# Properties predicted by machine learning

ML-r2SCAN gives a film of crystalline IrMo on a-HfO2 (remark: a learned potential made the glass) a unrelaxed work of separation of 2.79 J/m².
ML-r2SCAN predicts that a film of Sn3Pd on a-SiO2 (remark: a learned potential made the glass) has a unrelaxed work of separation of 0.04 J/m².
ML-r2SCAN predicts that crystalline HfTlN2 on amorphous HfO2 (remark: a learned potential made the glass) has a unrelaxed work of separation of 1.77 J/m².
ML-r2SCAN gives a film of Y3Au on a-HfO2, with 4.5 O/nm² at the interface (remark: a learned potential made the glass) a unrelaxed work of separation of 3.91 J/m².
ML-r2SCAN gives a film of Zr3Nb on a-ZrO2, with 2 O/nm² at the interface (remark: a learned potential made the glass) a unrelaxed work of separation of 4.07 J/m².
ML-r2SCAN gives a film of AuSr on a-SiO2 (remark: a learned potential made the glass) a unrelaxed work of separation of 1.84 J/m².
ML-r2SCAN predicts that a film of AlOs on a-HfO2 (remark: a learned potential made the glass) has a unrelaxed work of separation of 2.61 J/m².
ML-r2SCAN gives a film of Cr3Zn on a-HfO2 (remark: a learned potential made the glass) a unrelaxed work of separation of 1.87 J/m².
ML-r2SCAN gives a film of crystalline Ni3Ru on a-SiO2 (remark: a learned potential made the glass) a unrelaxed work of separation of 0.76 J/m².
ML-r2SCAN gives Hf3Ga on amorphous HfSiO4 (remark: a learned potential made the glass) a unrelaxed work of separation of 2.37 J/m².
ML-r2SCAN gives a film of crystalline NbAlN2 on a-ZrO2, with 7 O/nm² at the interface (remark: a learned potential made the glass) a unrelaxed work of separation of 5.05 J/m².
ML-r2SCAN gives crystalline NbYN2 on amorphous Al2O3 with 4.5 O/nm² between them (remark: a learned potential made the glass) a unrelaxed work of separation of 4.26 J/m².
ML-r2SCAN predicts that a film of CrZr on a-HfSiO4 (remark: a learned potential made the glass) has a unrelaxed work of separation of 2.52 J/m².
ML-r2SCAN predicts that a film of crystalline CdNb on a-HfO2 (remark: a learned potential made the glass) has a unrelaxed work of separation of 1.95 J/m².
ML-r2SCAN gives a film of largely disordered Pb3Ti on a-HfSiO4, with 2 O/nm² at the interface (remark: a learned potential made the glass) a unrelaxed work of separation of 1.07 J/m².
ML-r2SCAN gives a film of Au3Ga on a-HfO2 (remark: a learned potential made the glass) a unrelaxed work of separation of 1.01 J/m².
ML-r2SCAN gives a film of largely disordered Ca3Mo on a-ZrO2, with 7 O/nm² at the interface (remark: a learned potential made the glass) a unrelaxed work of separation of 3.48 J/m².
ML-r2SCAN gives a film of crystalline Mo3ZrC4 on a-Al2O3 (remark: a learned potential made the glass) a unrelaxed work of separation of 1.15 J/m².
ML-r2SCAN predicts that crystalline PtTa on amorphous ZrO2 (remark: a learned potential made the glass) has a unrelaxed work of separation of 3.79 J/m².
ML-r2SCAN predicts that a film of Mg3Be on a-HfO2, with 7 O/nm² at the interface (remark: a learned potential made the glass) has a unrelaxed work of separation of 3.42 J/m².
ML-r2SCAN gives a film of W3Mg on a-ZrO2 (remark: a learned potential made the glass) a unrelaxed work of separation of 2.52 J/m².
ML-r2SCAN predicts that a film of W3Sc on a-HfO2 (remark: a learned potential made the glass) has a unrelaxed work of separation of 3.61 J/m².
ML-r2SCAN gives Ru3Ir on amorphous HfO2 (remark: a learned potential made the glass) a unrelaxed work of separation of 2.07 J/m².
ML-r2SCAN gives a film of largely disordered Tl3Mg on a-ZrO2 (remark: a learned potential made the glass) a unrelaxed work of separation of 1.04 J/m².
ML-r2SCAN predicts that a film of Ru3Hf on a-Al2O3, with 4.5 O/nm² at the interface (remark: a learned potential made the glass) has a unrelaxed work of separation of 2.82 J/m².
ML-r2SCAN gives crystalline WHf on amorphous Al2O3 with 4.5 O/nm² between them (remark: a learned potential made the glass) a unrelaxed work of separation of 2.87 J/m².
ML-r2SCAN predicts that Hf3Ba on amorphous ZrO2 (remark: a learned potential made the glass) has a unrelaxed work of separation of 2.84 J/m².
ML-r2SCAN predicts that a film of Sn3Ru on a-ZrO2 (remark: a learned potential made the glass) has a unrelaxed work of separation of 0.35 J/m².
ML-r2SCAN gives a film of crystalline RuTaC2 on a-ZrO2, with 4.5 O/nm² at the interface (remark: a learned potential made the glass) a unrelaxed work of separation of 3.31 J/m².
ML-r2SCAN predicts that AuY on amorphous SiO2 (remark: a learned potential made the glass) has a unrelaxed work of separation of 2.00 J/m².
ML-r2SCAN predicts that crystalline Ti3AlN4 on amorphous Al2O3 with 7 O/nm² between them (remark: a learned potential made the glass) has a unrelaxed work of separation of 4.42 J/m².
ML-r2SCAN predicts that a film of TiCo on a-SiO2 (remark: a learned potential made the glass) has a unrelaxed work of separation of 2.29 J/m².